Surrogate-model predictions

Calculations on P-3m1 Nd2O3(0001) on I4/m Ga2Te5(100) with surrogate r²SCAN+rVV10 yield a work of separation of 0.42 J/m².
With surrogate r²SCAN+rVV10, we obtain for Fm-3m Pd(100) deposited on I-42d MgSiAs2(001) (remark: this method failed a lab check: work of separation) a work of separation of 3.38 J/m².
With surrogate r²SCAN+rVV10, we obtain for Pd(111)/BaO-terminated BaZrO3(001) (remark: this method failed a lab check: a work of adhesion's change between two substrates) a work of separation of 1.03 J/m².
Calculations on I4/mcm Pt3Ge(211) deposited on P6/mmm BaAg5(11-21) with surrogate r²SCAN+rVV10 yield a work of separation of 2.42 J/m².
With surrogate r²SCAN+rVV10, we obtain for Pm-3m TiRe(100) deposited on P4_2/mnm ZnF2(100) (remark: this method failed a lab check: work of separation) a work of separation of 2.22 J/m².
Calculations on P3_121 IrGe4(10-11) deposited on F-43m AgI(100) with surrogate r²SCAN+rVV10 (remark: this method failed a lab check: work of separation) yield a work of separation of 0.56 J/m².
Calculations on P21/c NdPO4(010) on Fm-3m CaF2(111) with surrogate r²SCAN+rVV10 yield a work of separation of 0.68 J/m².
With surrogate r²SCAN+rVV10, we obtain for P6/mmm FeSn(20-21) on P63/mmc MnTe(10-10) (remark: this method failed a lab check: work of separation) a work of separation of 0.94 J/m².
With surrogate r²SCAN+rVV10, we obtain for Pm-3m VRh3(100) deposited on Fm-3m Au(110) a work of separation of 3.65 J/m².
Calculations on Pnma NiSi(001) on P4/mmm TaRu(101) with surrogate r²SCAN+rVV10 yield a work of separation of 4.14 J/m².
Calculations on Cmcm HfSi2(010) on Cmcm ScGe(010) with surrogate r²SCAN+rVV10 yield a work of separation of 2.31 J/m².
Calculations on Fm-3m Cu(111) deposited on I-42d ZnSiAs2(110) with surrogate r²SCAN+rVV10 (remark: this method failed a lab check: work of separation) yield a work of separation of 1.85 J/m².
Calculations on Ga(010) on Mo-ended Mo3Si(110) (A15 structure) with surrogate r²SCAN+rVV10 (remark: this method has passed no lab check, and failed one on pairs that react) yield a work of separation of 4.3 J/m².
With surrogate r²SCAN+rVV10, we obtain for P6_3/mmc NiSb(10-10) deposited on Pm-3m SrTl(100) a work of separation of 1.83 J/m².
With surrogate r²SCAN+rVV10, we obtain for I4/mcm Hf2Ge(211) deposited on P6_3/mmc Ti3SiC2(0001) a work of separation of 3.88 J/m².
Calculations on Fm-3m HoTe(100) deposited on P6_3/mmc Pt2B(10-10) with surrogate r²SCAN+rVV10 yield a work of separation of 2.29 J/m².